Estimated by a model fitted to DFT

When a single Nb atom replacing B and a vacancy left by a missing N atom on neighbouring sites in cubic BN is calculated with ML-HSE06, the complex binding energy, Nb_B(+1) + v_N(+1) → Nb_B–v_N(+2) is 2.19 eV.
When Zr at a site normally held by O directly beside substitutional Si on the Zr site in monoclinic ZrO2 (P21/c) is calculated with surrogate HSE06, the binding energy associated with Si_Zr(-1) + Zr_O(-1) → Si_Zr–Zr_O(-2) is 2.4 eV.
We ran surrogate HSE06 on the F interstitial in the first coordination shell of one Na atom in an interstitial position in C (Fd-3m) and found that its binding energy (attraction positive) for F_i(-1) + Na_i(+1) → F_i–Na_i(0) is 1.62 eV.
We ran estimated HSE06 on interstitial Be next to interstitial H in wurtzite ZnO and found that its binding energy (positive if they attract) (between neutral defects) is -0.27 eV.
When a single Re atom replacing Mo with one Hf atom in place of a host Mo atom as its nearest neighbour in molybdenite (MoS2) (P63/mmc) is calculated with estimated HSE06, the binding energy of the pair in charge state 0 is 0.53 eV.
When the Ge-on-Ga substitution as a nearest neighbour of substitutional Nb on the Ga site in β-Ga2O3 is calculated with surrogate HSE06, the pair binding energy at total charge +3 is -0.61 eV.
We ran ML-estimated HSE06 on a scandium atom occupying a silicon site beside nitrogen on the oxygen site in hafnon, HfSiO4 and found that its binding energy of the complex formed via N_O(-1) + Sc_Si(-1) → N_O–Sc_Si(-2) is -0.95 eV.
We ran ML-estimated HSE06 on the Ge_Si-Zn_Si complex in α-quartz SiO2 (remark: shallow levels aren't counted) and found that its transition level above valence band (0/-1) is 1.86 eV.
We ran ML-r2SCAN on Ta_i with charge +5 in fluorite CaF2 and found that its hopping barrier for long-range diffusion is 3.34 eV.
We ran surrogate HSE06 on Be on Hf's site next to Sr on Hf's site in monoclinic HfO2 and found that its neutral binding energy is 2.13 eV.
We ran ML-predicted r2SCAN on Bi interstitial in charge state +3 in AlAs (zinc-blende) and found that its migration barrier is 1.63 eV.
We ran ML-estimated HSE06 on interstitial Mn beside Sr substituting for Ga in zinc-blende GaAs and found that its stabilization energy of the pair in Sr_Ga(-1) + Mn_i(+1) → Sr_Ga–Mn_i(0) is 0.63 eV.